Surrogate-model predictions

a face-centered cubic Au(111)/trigonal La2O2S(0001) junction was studied in ML-r2SCAN+rVV10 (remark: this method failed a lab check: work of separation), where its work of separation W_sep equals 0.81 J/m².
Within ML-r2SCAN+rVV10, a rhombohedral CuInO2(11-20)/layered LiNbO2(0001) junction is found to have a work of separation W_sep of 1.22 J/m².
a cubic CoAl(110)/tetragonal CuGaS2(101) junction was studied in ML-r2SCAN+rVV10 (remark: this method failed a lab check: work of separation), where its work of separation W_sep equals 1.56 J/m².
Within ML-r2SCAN+rVV10, Be(0001) on CeO2(110) (fluorite structure) (remark: this method failed a lab check: a work of adhesion's change between two substrates) is found to have a work of separation W_sep of 1.24 J/m².
Within ML-r2SCAN+rVV10, a Cu3Au-type VIr3(100)/matlockite-type CaHBr(001) junction (remark: this method failed a lab check: work of separation) is found to have a work of separation W_sep of 0.78 J/m².
Within ML-r2SCAN+rVV10, Pnma CaSnO3(001) on I-42d CuInSe2(110) is found to have a work of separation W_sep of 1.17 J/m².
Within ML-r2SCAN+rVV10, a L12-ordered CuAu3(110)/fluorite-type PtIn2(111) junction is found to have a work of separation W_sep of 2.2 J/m².
a rhombohedral Ti8C5(01-12)/cubic PbF2(110) junction was studied in ML-r2SCAN+rVV10 (remark: this method failed a lab check: work of separation), where its work of separation W_sep equals 1.49 J/m².
a face-centered cubic Al(100)/tetragonal Ti4O5(001) junction was studied in ML-r2SCAN+rVV10, where its work of separation W_sep equals 1.64 J/m².
an orthorhombic Bi2SiO5(100)/B1 LuN(100) junction was studied in ML-r2SCAN+rVV10, where its work of separation W_sep equals 1.72 J/m².
Mg(0001) on MnP-structured NiSi(011) was studied in ML-r2SCAN+rVV10 (remark: this method has passed no lab check, and failed one on pairs that react), where its work of separation W_sep equals 2.24 J/m².
an orthorhombic Pt2Ge3(100)/tetragonal TaMoN(001) junction was studied in ML-r2SCAN+rVV10, where its work of separation W_sep equals 1.98 J/m².
Within ML-r2SCAN+rVV10, Pm-3m CoAl(110) on I4/mmm KrF2(101) (remark: this method failed a lab check: work of separation) is found to have a work of separation W_sep of 5.23 J/m².
Within ML-r2SCAN+rVV10, an α-Co2Si(001)/cubic RbBr(100) junction (remark: this method failed a lab check: work of separation) is found to have a work of separation W_sep of 0.52 J/m².
Within ML-r2SCAN+rVV10, a cubic PrH2(110)/cubic PtP2(110) junction (remark: this method failed a lab check: work of separation) is found to have a work of separation W_sep of 2.45 J/m².
a tetragonal WSi2(101)/trigonal MgO2H2(0001) junction was studied in ML-r2SCAN+rVV10 (remark: this method failed a lab check: work of separation), where its work of separation W_sep equals 0.46 J/m².